Machine-learning estimates, not calculations

At the surrogate HSE06 level, the Be–As complex (Be_Si–As_C) in 4H-SiC shows an association energy (energy cost of separating the pair) for Fermi level at the conduction band minimum of 1.93 eV. At the surrogate HSE06 level, the Si–N complex (Si_O–N_O) in α-Al2O3 shows an association energy (energy cost of separating the pair) for N_O^-1 + Si_O^+2 -> (N_O–Si_O)^+1 of 3.05 eV. At the ML-predicted HSE06 level, Cu on Ga's site next to interstitial N in wurtzite GaN (P63mc) shows an association energy (energy cost of separating the pair) for Cu_Ga^-2 + N_i^+1 -> (Cu_Ga–N_i)^-1 of 2.02 eV. At the estimated HSE06 level, interstitial Fe next to interstitial K in monoclinic HfO2 (P21/c) shows an association energy (energy cost of separating the pair) for Fe_i^+1 + K_i^+1 -> (Fe_i–K_i)^+2 of -0.12 eV. At the estimated HSE06 level, As on O's site next to interstitial Cu in beta-Ga2O3 (C2/m) shows an association energy (energy cost of separating the pair) for As_O^+1 + Cu_i^+2 -> (As_O–Cu_i)^+3 of -0.11 eV. At the ML-estimated HSE06 level, Mo on La's site next to interstitial N in hexagonal La2O3 (P-3m1) shows an association energy (energy cost of separating the pair) for Mo_La^+3 + N_i^+2 -> (Mo_La–N_i)^+5 of -0.17 eV. According to ML-HSE06, the Cr–Mg complex (Cr_i–Mg_Si) in diamond cubic Si (#227) has an association energy (energy cost of separating the pair) for Mg_Si^0 + Cr_i^+1 -> (Mg_Si–Cr_i)^+1 of 1.57 eV. At the ML-estimated HSE06 level, the C–As complex (C_N–As_N) in 2H-AlN shows an association energy (energy cost of separating the pair) for Fermi level at the conduction band minimum of 0.11 eV.